# Values estimated by a neural network for materials that may not exist

Ge2OF2 (space group C2/m, no. 12) | ML-r2SCAN+rVV10 | highest phonon frequency ω_max 740 1/cm
In5Zr2Si4 (space group Pm, no. 6) | ML-r2SCAN | highest phonon frequency ω_max 355 1/cm
Cd3GeBr8 (space group R-3m) | ML-r2SCAN+rVV10 | highest phonon frequency ω_max 192 1/cm
KY3C2SO12 (space group C2/c) | ML-r2SCAN | highest phonon frequency ω_max 1628 1/cm
Hf6Co6Mg (space group P6/mmm, no. 191) | ML-r2SCAN | highest phonon frequency ω_max 286 1/cm
Lu2AcH6Cl3O6 (space group P2_1/m, no. 11) | ML-r2SCAN+rVV10 | highest phonon frequency ω_max 3768 1/cm
ordered Rb0.5Na0.5MnF3 (space group P1, no. 1) | ML-r2SCAN+U | highest phonon frequency ω_max 488 1/cm
Cs2PdF6 (space group Immm) | ML-r2SCAN+U | highest phonon frequency ω_max 630 1/cm
RhAl2BiO8 (space group Cmmm, no. 65) | ML-r2SCAN | highest phonon frequency ω_max 799 1/cm
La2TiO5 (space group Pnma) | ML-r2SCAN | highest phonon frequency ω_max 877 1/cm
FePdIr2O6 (space group Cmmm) | ML-r2SCAN+U | highest phonon frequency ω_max 739 1/cm
PtMg2GeO6 (space group P2_1/c, no. 14) | ML-r2SCAN+U | highest phonon frequency ω_max 774 1/cm